Surrogate-model predictions

P-6m2 WC(10-11) on Pm-3m NbIr3(110) by surrogate r2SCAN+rVV10 => ideal work of separation 5.6 J/m2
Ta₂Ni (110) (I4/mcm)/TiSb₂ (110) (I4/mcm) by surrogate r2SCAN+rVV10 => ideal work of separation 3.43 J/m2
Ag (111) in contact with SiC (101̄0) (4H type) by surrogate r2SCAN+rVV10 (remark: this method failed its lab check) => ideal work of separation 2.09 J/m2
WSi₂ (001) (I4/mmm)/AgBr (110) (Fm3̄m) by surrogate r2SCAN+rVV10 (remark: this method failed a lab check: work of separation) => ideal work of separation 1.18 J/m2
MgPd (110) (Pm3̄m)/LaGa₂ (0001) (P6/mmm) by surrogate r2SCAN+rVV10 => ideal work of separation 2.33 J/m2
Nb₃Te (111) (Pm3̄n)/Ta₄AlC₃ (0001) (P6₃/mmc) by surrogate r2SCAN+rVV10 => ideal work of separation 3.81 J/m2
CoPt (001) (P4/mmm)/LaMg₃ (100) (Fm3̄m) by surrogate r2SCAN+rVV10 => ideal work of separation 3.44 J/m2
ZrGe₂ (010) (Cmcm)/ZrW₂ (110) (Fd3̄m) by surrogate r2SCAN+rVV10 => ideal work of separation 4.14 J/m2
NdCd (110) (Pm3̄m)/Si (110) (Fd3̄m) by surrogate r2SCAN+rVV10 (remark: this method failed a lab check: work of separation) => ideal work of separation 2.58 J/m2
TbHg (100) (Pm3̄m)/Ta₅N₆ (0001) (P6₃/mcm) by surrogate r2SCAN+rVV10 => ideal work of separation 3.32 J/m2
Pm-3m CsCl(100) on Fm-3m CaS(100) by surrogate r2SCAN+rVV10 => ideal work of separation 0.41 J/m2
NaMgF₃ (001) (Pnma)/Li₃Sb (110) (Fm3̄m) by surrogate r2SCAN+rVV10 => ideal work of separation 0.66 J/m2